Surrogate-model predictions

surrogate HSE06 hybrid DFT predicts that a pair made of Cr on the C site and F on the C site in 4H-silicon carbide has an E_bind (energy cost of separating the pair) for neutral pair from neutral constituents of 1.76 eV. ML-estimated HSE06 hybrid DFT gives a pair made of Ca on the Zr site and K on the Zr site in m-zirconia an E_bind (energy cost of separating the pair) for Ca(Zr)²⁻ + K(Zr)³⁻ → (Ca(Zr)–K(Zr))⁵⁻ of -0.84 eV. ML-predicted HSE06 hybrid DFT gives a pair made of C on the In site and Si on the In site in InP (indium phosphide) an E_bind (energy cost of separating the pair) for C(In)⁻ + Si(In)⁺ → (C(In)–Si(In))⁰ of 0.52 eV. ML-predicted HSE06 hybrid DFT predicts that a pair made of Al on the Mg site and Ti on the Mg site in MgO (magnesium oxide) (remark: shallow levels aren't counted) has a (2+/+) thermodynamic transition level above the valence band edge of 4.51 eV. ML-estimated HSE06 hybrid DFT predicts that a pair made of Ti on the Hf site and interstitial Be in monoclinic hafnium oxide (remark: shallow levels aren't counted) has a (2+/+) thermodynamic transition level above the valence band edge of 3.01 eV. ML-HSE06 hybrid DFT predicts that a pair made of Ge on the Zn site and an In vacancy in InGaZnO4 (IGZO) in P2/m, No. 10 (ordered alloy structure) has an E_bind (energy cost of separating the pair) for neutral pair from neutral constituents of 4.77 eV. ML-HSE06 hybrid DFT gives a pair made of interstitial N and interstitial Na in alpha-quartz silica (remark: shallow levels aren't counted) a (3+/2+) thermodynamic transition level above the valence band edge of 0.24 eV. ML-estimated HSE06 hybrid DFT gives a pair made of Hf on the Al site and interstitial Cl in AlN (aluminum nitride) an E_bind (energy cost of separating the pair) for Hf(Al)⁺ + Cl(i)⁻ → (Hf(Al)–Cl(i))⁰ of 1.33 eV. ML-HSE06 hybrid DFT predicts that a pair made of Li on the W site and N on the Se site in 2H-tungsten diselenide has an E_bind (energy cost of separating the pair) for Li(W)⁰ + N(Se)⁰ → (Li(W)–N(Se))⁰ of 0.64 eV. ML-estimated r2SCAN meta-GGA predicts that Ta diffusing interstitially in Ge (germanium) (3+ charge state) has a migration barrier of 1.44 eV. ML-estimated HSE06 hybrid DFT gives a pair made of Sr on the B site and Ta on the B site in hexagonal boron nitride an E_bind (energy cost of separating the pair) for neutral pair from neutral constituents of 3.06 eV. ML-estimated HSE06 hybrid DFT predicts that interstitial Cr next to interstitial N in α-quartz GeO2 in P3121 (remark: shallow levels aren't counted) has a (+/0) thermodynamic transition level above the valence band edge of 3.5 eV. ML-predicted HSE06 hybrid DFT predicts that a pair made of Cl on the O site and an O vacancy in bixbyite indium oxide in Ia-3, No. 206 (remark: shallow levels aren't counted) has a (2+/+) thermodynamic transition level below the conduction band edge of 0.18 eV. estimated HSE06 hybrid DFT predicts that a pair made of Ca on the Ga site and W on the Ga site in monoclinic gallium oxide has an E_bind (energy cost of separating the pair) for Ca(Ga)⁻ + W(Ga)²⁺ → (Ca(Ga)–W(Ga))⁺ of 0.91 eV. surrogate HSE06 hybrid DFT gives a pair made of Lu on the Si site and a Si vacancy in beta-silicon nitride in P6_3/m, No. 176 an E_bind (energy cost of separating the pair) for Lu(Si)⁻ + V(Si)⁰ → (Lu(Si)–V(Si))⁻ of 1.91 eV. surrogate HSE06 hybrid DFT gives a pair made of Sc on the Zn site and Sn on the Zn site in zinc-blende ZnS an E_bind (energy cost of separating the pair) for Sc(Zn)⁺ + Sn(Zn)⁰ → (Sc(Zn)–Sn(Zn))⁺ of 0.33 eV.